At the ML-r2SCAN with HSE06 band edges level, a substitutional nitrogen impurity at the arsenic site in cubic iridium triarsenide [Im-3, no. 204] (remark: further charges may be stable) shows a transition level ε(0/1-) measured from the VBM of 0.19 eV.